A fitted model's guesses for known or invented materials.

AlN(10-10)–MoNi3 interface
functional: ML-DFT-r2SCAN
energy per unit interface area: 2.60 J/m²

3C-SiC(100)–ZrBi interface
functional: ML-DFT-r2SCAN
energy per unit interface area: 1.72 J/m²

GaSb(100)–C49-TiSi2 interface
functional: ML-DFT-r2SCAN
energy per unit interface area: 1.06 J/m²

In2AsP(001)–W interface
functional: ML-DFT-r2SCAN
energy per unit interface area: 1.49 J/m²

InAlAs2(110)–Li interface
functional: ML-DFT-r2SCAN
energy per unit interface area: -2.92 J/m²

LaRh3 on AlSb(001)
functional: ML-DFT-r2SCAN
energy per unit interface area: -0.54 J/m²

AlP(001)–Pt2Si interface
functional: ML-DFT-r2SCAN
energy per unit interface area: 0.71 J/m²

Ge(100)–WB2 interface
functional: ML-DFT-r2SCAN
energy per unit interface area: 1.83 J/m²

diamond(100)–TiAl interface
functional: ML-DFT-r2SCAN
energy per unit interface area: 2.78 J/m²

ErAu2 on 4H-SiC(000-1)
functional: ML-DFT-r2SCAN
energy per unit interface area: 1.82 J/m²

AuGa2 on F-terminated diamond(001)
functional: ML-DFT-r2SCAN
energy per unit interface area: -3.33 J/m²

Y5Si3 on 3C-SiC(001)
functional: ML-DFT-r2SCAN
energy per unit interface area: 1.66 J/m²

Cd2SeTe(001)–Ta2Se interface
functional: ML-DFT-r2SCAN
energy per unit interface area: 0.09 J/m²

ZnO(000-1)–TaS2 interface
functional: ML-DFT-r2SCAN
energy per unit interface area: 0.22 J/m²

6H-SiC(000-1)–YCo5 interface
functional: ML-DFT-r2SCAN
energy per unit interface area: 1.65 J/m²

CdTe(110)–VN interface
functional: ML-DFT-r2SCAN
energy per unit interface area: 0.87 J/m²

Ge(111)–Pt2Si interface
functional: ML-DFT-r2SCAN
energy per unit interface area: 0.49 J/m²

CdZnTe2(001)–PtIn2 interface
functional: ML-DFT-r2SCAN
energy per unit interface area: 0.73 J/m²

LaIr2 on AlP(110)
functional: ML-DFT-r2SCAN
energy per unit interface area: 0.44 J/m²

AlGaSb2(110)–V3Ir interface
functional: ML-DFT-r2SCAN
energy per unit interface area: 1.11 J/m²

Ti3Pd5 on 6H-SiC(000-1)
functional: ML-DFT-r2SCAN
energy per unit interface area: 1.49 J/m²

ScSi on GaN(10-10)
functional: ML-DFT-r2SCAN
energy per unit interface area: 0.50 J/m²

Ge(111)–Nb3Au interface
functional: ML-DFT-r2SCAN
energy per unit interface area: 0.44 J/m²

WN on In2AsP(110)
functional: ML-DFT-r2SCAN
energy per unit interface area: -0.94 J/m²

AlGaN2(0001)–ErAu interface
functional: ML-DFT-r2SCAN
energy per unit interface area: 0.46 J/m²

Pd2Ga on AlGaSb2(001)
functional: ML-DFT-r2SCAN
energy per unit interface area: 0.40 J/m²

IrGe on AlGaN2(10-10)
functional: ML-DFT-r2SCAN
energy per unit interface area: 1.81 J/m²

YB2 on Ga2AsP(001)
functional: ML-DFT-r2SCAN
energy per unit interface area: 0.15 J/m²

ZnO(0001)–Ti5Si3 interface
functional: ML-DFT-r2SCAN
energy per unit interface area: -2.02 J/m²

c-BN(001)–V2C interface
functional: ML-DFT-r2SCAN
energy per unit interface area: 4.02 J/m²

AlGaN2(10-10)–Yb3Si5 interface
functional: ML-DFT-r2SCAN
energy per unit interface area: 0.98 J/m²

GaN(0001)–RuO2 interface
functional: ML-DFT-r2SCAN
energy per unit interface area: -1.27 J/m²